ML-r2SCAN predicts that DyInO3 in No. 185 has an unsigned hydrostatic piezo coefficient d_h of 0.1 pC/N.

ML-r2SCAN predicts that Zr2Pt2AlSb in No. 122 has an unsigned hydrostatic piezo coefficient d_h of 0.0 pC/N.

ML-r2SCAN+rVV10 and r2SCAN predicts that CdGe3Se4 in No. 6 has an unsigned hydrostatic piezo coefficient d_h of 9.1 pC/N.

ML-r2SCAN gives BiNb3(VO4)6 in R3 an unsigned hydrostatic piezo coefficient d_h of 4.6 pC/N.

ML-r2SCAN+rVV10 and r2SCAN predicts that BaAu2SnSe2Te2 in No. 8 has an unsigned hydrostatic piezo coefficient d_h of 2.8 pC/N.

ML-r2SCAN+U and HSE06 predicts that Ba2TiOF6 in No. 1 has an unsigned hydrostatic piezo coefficient d_h of 6.3 pC/N.

ML-r2SCAN+rVV10 and r2SCAN predicts that Cd4TeS3 in No. 215 has an unsigned hydrostatic piezo coefficient d_h of 0.0 pC/N.

ML-r2SCAN+rVV10 and r2SCAN gives MgZnSe2 in No. 122 an unsigned hydrostatic piezo coefficient d_h of 0.0 pC/N.